Rough figures, taken from calculations and perturbed at random.

For reference, the approximate HSE06 hybrid DFT dopant energy in bulk Al$_{0.25}$Ga$_{0.75}$N relative to bulk GaN for Al$_{0.25}$Ga$_{0.75}$N on (0001) GaN with Se substitution for N at the interface (2.85 x 10^14 cm^-2) is about 0.1 eV.
The approximate HSE06 hybrid DFT result for the partitioning energy (bulk Ge minus bulk Si) of C replacing Ge or Si at the interface between Ge and the Si(110) substrate (1.59 x 10^14 cm^-2) is about 0.2 eV.
With approximate HSE06 hybrid DFT, the partition energy ΔE (in Si − in Si$_{0.75}$Ge$_{0.25}$) for S_Ge or S_Si at the interface between Si and the Si$_{0.75}$Ge$_{0.25}$(001) substrate (1.66 x 10^14 cm^-2) (remark: the alloy is an ordered stand-in) is about 0.03 eV.
Here the dopant energy in bulk Al$_{0.5}$Ga$_{0.5}$As relative to bulk GaAs for Cu as an interstitial at the interface of Al0.5Ga0.5As on GaAs(001) (1.56×10¹⁴ per cm²) is given by approximate r2SCAN meta-GGA as about -0.26 eV.
Density functional theory with approximate HSE06 hybrid DFT puts the ΔE for impurity transfer (bulk Ge → bulk Si$_{0.5}$Ge$_{0.5}$) for O_i at the Si$_{0.5}$Ge$_{0.5}$/Ge(001) heterointerface (1.55 x 10^14 cm^-2) (remark: the alloy is an ordered stand-in) at about -1.92 eV.
For AlAs on (001) GaAs with Te substitution for As at the interface (1.56 x 10^14 cm^-2), the approximate r2SCAN meta-GGA dopant energy in bulk AlAs relative to bulk GaAs is -0.02 eV.
The entry for Al$_{0.5}$Ga$_{0.5}$As on (001) GaAs with Sb substitution for As at the interface (1.56 x 10^14 cm^-2) records the approximate HSE06 hybrid DFT dopant energy in bulk Al$_{0.5}$Ga$_{0.5}$As relative to bulk GaAs as about 0.2 eV.
Estimated dopant energy in bulk In$_{0.25}$Ga$_{0.75}$As relative to bulk GaAs for Cd in place of Ga or In at the interface of In0.25Ga0.75As on GaAs(001) (1.56×10¹⁴ per cm²) (approximate r2SCAN meta-GGA): about -0.3 eV.
Checked the approximate r2SCAN meta-GGA dopant energy in bulk Al$_{0.25}$Ga$_{0.75}$N relative to bulk GaN for Sb in place of N at the interface of Al0.25Ga0.75N on GaN(0001) (2.85×10¹⁴ per cm²) and got 0.4 eV.
According to approximate HSE06 hybrid DFT, the dopant energy in bulk In$_{0.5}$Al$_{0.5}$As relative to bulk InP for interfacial N occupying As or P lattice sites in the In$_{0.5}$Al$_{0.5}$As/InP(001) heterostructure (1.43 x 10^14 cm^-2) equals about -0.48 eV.
In the case of the O interstitial at the interface between Ge and the Si(110) substrate (1.59 x 10^14 cm^-2), the partitioning energy (bulk Ge minus bulk Si) from approximate HSE06 hybrid DFT is 1.6 eV.
Method: approximate HSE06 hybrid DFT; property: partitioning energy (bulk Ge minus bulk Si); structure: Zn replacing Ge or Si at the interface between Ge and the Si(111) substrate (1.95 x 10^14 cm^-2); value: about -0.9 eV.
Our approximate HSE06 hybrid DFT estimate of the dopant energy in bulk Al$_{0.25}$Ga$_{0.75}$N relative to bulk GaN for interfacial In occupying Al or Ga lattice sites in the Al$_{0.25}$Ga$_{0.75}$N/GaN(0001) heterostructure (2.85 x 10^14 cm^-2) is -0.02 eV.
What does approximate r2SCAN meta-GGA give for the dopant energy in bulk Al$_{0.25}$Ga$_{0.75}$As relative to bulk GaAs of interfacial Ge occupying Al or Ga lattice sites in the Al$_{0.25}$Ga$_{0.75}$As/GaAs(001) heterostructure (1.56 x 10^14 cm^-2)? about 0.05 eV.
For Be substituting for Ge or Si at the interface between Si$_{0.5}$Ge$_{0.5}$ and the Ge(001) substrate (1.55 x 10^14 cm^-2) (remark: the alloy is an ordered stand-in), the ΔE for impurity transfer (bulk Ge → bulk Si$_{0.5}$Ge$_{0.5}$) at the approximate r2SCAN meta-GGA level of theory is 0.52 eV.
